Neural-network predictions (not first-principles results)

With ML-DFT-r2SCAN, we obtain for a neutral vacant C site in hexagonal C₂Nb₄PSi [P6̄m2, hexagonal] (under carbon-rich conditions) a formation energy of 1.3 eV. Calculations on ScVIr2Sb2 [I-42d] (temperature: 300) with ML-DFT-r2SCAN yield a mean lattice thermal conductivity with one isotope of each element at 300 K by the Boltzmann equation in r2SCAN of 10 W/(m K). With ML-DFT-r2SCAN, we obtain for Ti10V8Pd3Ru6 [R3m] an estimated band gap of 0.0 eV. Calculations on 1L TiS₃ on a Pt(111) electrode with ML-r²SCAN+rVV10 yield a unrelaxed work of separation of 1.6 J/m². Calculations on orthorhombic B₉Hf₅HgTa [Imm2, orthorhombic] with ML-DFT-PBEsol yield a phonon-limited resistivity at 300 K of 14 μΩ cm. With ML-r²SCAN+rVV10, we obtain for monolayer MoSi2N4 on Tl(10-10) a unrelaxed work of separation of 0.3 J/m². Calculations on Be3Si on amorphous Al2O3 with 7 O/nm² between them with ML-DFT-r2SCAN (remark: a learned potential made the glass; this method failed a lab check) yield an effective work function of 3.8 eV. With ML-DFT-r2SCAN, we obtain for amorphous Zr₀.₅₈Nb₀.₂₂Si₀.₁₄Ti₀.₀₆O₂.₁₁ (remark: a learned potential made the glass) a static dielectric constant of 20.